Neural-network predictions for known or invented materials

When Ca2GaRhO5 in Cmc21 is calculated with ML-r2SCAN meta-GGA, the electron effective mass is 1.12 m_e.
We ran ML-HSE06 with spin–orbit coupling on AlAs0.625P0.375/Al0.875Ga0.125P on GaP(001) (remark: this method failed a lab check) and found that its VBO (AlAs0.625P0.375 − Al0.875Ga0.125P) is 0.43 eV.
When Ce(111) on NiSi(210) (MnP structure) is calculated with ML-r2SCAN+rVV10 (remark: this method failed a lab check), the ideal work of separation (W_sep) is 3.31 J/m^2.
We ran ML-r2SCAN meta-GGA on PdZn in contact with Ge (111) and found that its interfacial energy is 0.71 J/m^2.
We ran ML-r2SCAN+rVV10 with HSE06 band edges on CaSe (100) [Fm-3m] on top of CaSb2O6 (10-12) [P-31m] and found that its VBO (CaSe − CaSb2O6) is 3.04 eV.
When substitutional Mg on the Cr site (MgCr) in CrRbS2 in R-3m (in the growth that favours it most) is calculated with ML-r2SCAN+rVV10 with HSE06 band edges (remark: further charges may be stable), the E_form (EF at midgap) is 0.34 eV.
We ran ML-r2SCAN+D3 on glassy As0.62Se0.19Ge0.11Te0.08 (remark: a learned potential made the glass) and found that its formation energy per atom is 0.06 eV atom⁻¹.
When AcH(CN2) in P2_1/m is calculated with ML-r2SCAN meta-GGA, the predicted energy gap is 3.72 eV.
When Al13Tm (1 1 0) in Fm-3c is calculated with ML-r2SCAN meta-GGA, the E_surf is 0.99 J/m^2.
We ran ML-r2SCAN+rVV10 on glassy As0.54Se0.46 (remark: a learned potential made the glass) and found that its density is 4.47 g cm⁻³.
When glassy C0.42In0.36N0.22 (ρ = 2.626 g/cm³) is calculated with ML-r2SCAN+rVV10 (remark: a learned potential made the glass), the modulus of elasticity is 162 GPa.
We ran ML-r2SCAN+rVV10 on CHCuN7 in P2_12_12_1 and found that its hole effective mass mh* is 7.4 m_e.
We ran ML-r2SCAN meta-GGA on Ba4Au9Al13 in P-6m2 and found that its formation energy from the elements is -0.59 eV atom⁻¹.
We ran an ML model of a dielectric-dependent hybrid with spin–orbit coupling on the β-(In0.25Ga0.75)2O3–β-(Al0.125Ga0.875)2O3 heterointerface, coherently strained to (010)-oriented β-Al0.25Ga1.75O3 (remark: this method failed a lab check) and found that its CBO (β-Al0.25Ga1.75O3 − β-In0.5Ga1.5O3) is 0.78 eV.
We ran ML-r2SCAN meta-GGA on CaCuGe2 in P-3m1 and found that its intraband plasma frequency is 4.60 eV.
We ran ML-HSE06 with spin–orbit coupling on Al0.125Ga0.875As0.9375P0.0625/MgS0.75Te0.25 on InP(001) (remark: this method failed a lab check) and found that its VBO (Al0.125Ga0.875As0.9375P0.0625 − MgS0.75Te0.25) is 1.35 eV.
When Nb4GaPt3Ca2 in P-4m2 is calculated with ML-r2SCAN meta-GGA, the predicted energy gap is 0.00 eV.
We ran ML-r2SCAN+rVV10 with HSE06 band edges on ScAlN2 (110) [Pmc2_1] [wurtzite (10-10)] contacted by YMg (100) [Pm-3m] (remark: this method failed a lab check) and found that its φBn is 1.31 eV.
When Sr3Y2UN6 in C2/m is calculated with ML-r2SCAN meta-GGA, the hole effective mass mh* is 1.23 m_e.
When LaOBr (001) [P4/nmm] on a Si3N4 (10-10) [P6_3/m] substrate is calculated with ML-r2SCAN+rVV10 (remark: this method failed a lab check), the separation work is 0.43 J/m^2.
When BiLa3Te6 in Cmc2_1 is calculated with ML-r2SCAN+rVV10, the predicted energy gap is 1.05 eV.
When the VS2/1L WSe2 contact is calculated with ML-r2SCAN+rVV10 with HSE06 band edges (remark: this method failed a lab check), the φBn is 1.75 eV.
When ReB2 in contact with O-terminated diamond (110) is calculated with ML-r2SCAN with HSE06 band edges (remark: this method failed a lab check), the φBn is 3.14 eV.
When substitutional Sn on the Cu site (SnCu) in InCuSe2 in Cm is calculated with ML-HSE06 hybrid DFT (remark: further charges may be stable), the trap level Et − Ev (1+/0) is 0.66 eV.